Surrogate-model predictions for real and hypothetical materials (not calculations).

We ran an ML model of a dielectric-dependent hybrid + spin-orbit coupling on PbZr0.25Ge0.75O3/BiGaO3 on BiGaO3(001) (remark: this method failed a lab check) and found that its conduction-band edge of the second layer above that of the first layer is 0.20 eV.

We ran an ML model of a dielectric-dependent hybrid + spin-orbit coupling on β-Al0.25In0.5Ga1.25O3/β-Al1.25In0.5Ga0.25O3 on a (−201) β-Al1.5Ga0.5O3 substrate (remark: this method failed a lab check) and found that its conduction-band edge of the second layer above that of the first layer is 0.69 eV.